ScAl2CON (P63mc) by ML-r²SCAN → shear modulus μ 134 GPa
Cr1 Ga1 S6 Sc2 (R3, no. 146) by ML-r²SCAN → shear modulus μ 38.3 GPa
Sc5Ni2Ir (I4/mcm) by ML-r²SCAN → shear modulus μ 20.2 GPa
Mo1 N4 V3 (P-4m2, no. 115) by ML-r²SCAN → shear modulus μ 198 GPa
Ag2 Cd1 Ge1 O4 (I-4, no. 82) by ML-r²SCAN → shear modulus μ 11.9 GPa
C8 Co15 Er1 (P4/mmm, no. 123) by ML-r²SCAN → shear modulus μ 105 GPa
B6 Pd1 Sc2 (Pbam, no. 55) by ML-r²SCAN → shear modulus μ 158 GPa
Ca3 In12 Sn1 (P4/mmm, no. 123) by ML-r²SCAN → shear modulus μ 14.0 GPa
K2BaAl2CuPb3 (Pmmn) by ML-r²SCAN → shear modulus μ 13.4 GPa
Ba6 I3 P1 Se2 (C2/m, no. 12) by ML-r2SCAN+rVV10 → shear modulus μ 17.2 GPa
Ba2 Sc2 Se2 Te3 (Immm, no. 71) by ML-r2SCAN+rVV10 → shear modulus μ 26.0 GPa
V3MnRh4 (Cmmm) by ML-r²SCAN → shear modulus μ 94 GPa
Ce1 In2 Ir1 (Cmcm, no. 63) by ML-r²SCAN → shear modulus μ 31.0 GPa
B4 Ba1 La3 O12 (R32, no. 155) by ML-r²SCAN → shear modulus μ 29.0 GPa
Ge2 Mg1 Ni1 Ru1 (I-4m2, no. 119) by ML-r²SCAN → shear modulus μ 49 GPa
Al1 Ge3 Pt3 Sb3 Y2 (R-3m, no. 166) by ML-r²SCAN → shear modulus μ 38.1 GPa
AlVZnCr3Cu3 (I4mm) by ML-r²SCAN → shear modulus μ 69 GPa
Ge1 In2 O6 Zn1 (R3, no. 146) by ML-r²SCAN → shear modulus μ 68 GPa
Au1 Cu2 Hf3 Pt3 Y1 Zn7 (Imm2, no. 44) by ML-r²SCAN → shear modulus μ 53 GPa
tristrontium aluminate (I4/mmm, no. 139) by ML-r²SCAN → shear modulus μ 74 GPa
Ca1 O4 Pt1 Sr1 (I4mm, no. 107) by ML-r²SCAN → shear modulus μ 70 GPa
Ir5 Ru1 Y6 (Immm, no. 71) by ML-r²SCAN → shear modulus μ 53 GPa
Ca1 Fe2 Si4 Sr1 (Pm, no. 6) by ML-PBEsol → shear modulus μ 58 GPa
Cu2 Ge2 P2 Sr1 Th1 (P4mm, no. 99) by ML-r²SCAN → shear modulus μ 48.9 GPa